Surrogate-model predictions

Pm-3m ErMg(111) on P-3m1 Li2CeP2(0001); surrogate r2SCAN+rVV10 (remark: this method failed a lab check: work of separation); work of separation W_sep: 1.44 J m-2
tetragonal AgLaOS(001)/cubic CdS(100) interface; surrogate r2SCAN+rVV10; work of separation W_sep: 1.41 J m-2
P-4m2 AlInAs2(001) [zincblende (100)] on P-4m2 InGaAs2(001) [zincblende (100)]; surrogate r2SCAN+rVV10; work of separation W_sep: 1.13 J m-2
cubic ZrN(100)/fcc Ag(110) interface; surrogate r2SCAN+rVV10; work of separation W_sep: 1.62 J m-2
P63/mmc Tc(10-10) on P63/mmc LaSeF(10-10); surrogate r2SCAN+rVV10 (remark: this method failed a lab check: work of separation); work of separation W_sep: 0.73 J m-2
cubic TiC(100)/orthorhombic CaSO4(010) interface; surrogate r2SCAN+rVV10 (remark: this method failed a lab check: work of separation); work of separation W_sep: 0.62 J m-2
tetragonal FeNi(100)/cubic Si(100) interface; surrogate r2SCAN+rVV10 (remark: this method failed a lab check: work of separation); work of separation W_sep: 3.68 J m-2
tetragonal Sn(110)/tetragonal LaOBr(001) interface; surrogate r2SCAN+rVV10 (remark: this method failed a lab check: work of separation); work of separation W_sep: 0.34 J m-2
bcc Nb(100)/olivine-type BeAl2O4(100) interface; surrogate r2SCAN+rVV10 (remark: this method failed a lab check: work of separation); work of separation W_sep: 2.24 J m-2
rock-salt LaBi(100)/tetragonal AcOBr(001) interface; surrogate r2SCAN+rVV10 (remark: this method failed a lab check: work of separation); work of separation W_sep: 0.2 J m-2
tetragonal HfSiS(001)/orthorhombic SrZrO3(010) interface; surrogate r2SCAN+rVV10 (remark: this method failed a lab check: work of separation); work of separation W_sep: 0.79 J m-2
L12 Ni3Si(110)/cubic Ca(111) interface; surrogate r2SCAN+rVV10; work of separation W_sep: 3.15 J m-2
rock-salt InTe(110)/chalcopyrite CuInTe2(110) interface; surrogate r2SCAN+rVV10 (remark: this method failed a lab check: work of separation); work of separation W_sep: 0.66 J m-2
monoclinic ZrTe3(001)/rhombohedral B(11-20) interface; surrogate r2SCAN+rVV10 (remark: this method failed a lab check: work of separation); work of separation W_sep: 1.25 J m-2
P-31m BaSb2O6(10-12) on I-42m Cu2CdSnS4(001); surrogate r2SCAN+rVV10; work of separation W_sep: 0.77 J m-2
columbite CaNb2O6(100)/perovskite SrBiO3(011) interface; surrogate r2SCAN+rVV10; work of separation W_sep: 1.37 J m-2
tetragonal Si3Ge(112) [diamond structure (110)]/cubic TbNiSb(110) interface; surrogate r2SCAN+rVV10; work of separation W_sep: 2.09 J m-2
trigonal Ti3O(0001)/TaN(11-20) [P-6m2] interface; surrogate r2SCAN+rVV10; work of separation W_sep: 5 J m-2
η′-Cu6Sn5(001)/cubic TiN(100) interface; surrogate r2SCAN+rVV10; work of separation W_sep: 1.18 J m-2
L12 ThRh3(111)/monoclinic HfS3(001) interface; surrogate r2SCAN+rVV10 (remark: this method failed a lab check: work of separation); work of separation W_sep: 1.77 J m-2
tetragonal TiAl(101)/NaTl-type LiGa(111) interface; surrogate r2SCAN+rVV10; work of separation W_sep: 1.77 J m-2
orthorhombic NbB(010)/tetragonal SnO2(110) interface; surrogate r2SCAN+rVV10 (remark: this method failed a lab check: work of separation); work of separation W_sep: 3.46 J m-2
fcc Au(100)/orthorhombic IrSi(101) interface; surrogate r2SCAN+rVV10; work of separation W_sep: 2.72 J m-2
Fm-3m Li2Se(110) on P42/mnm MgSb2O6(001); surrogate r2SCAN+rVV10; work of separation W_sep: 1.45 J m-2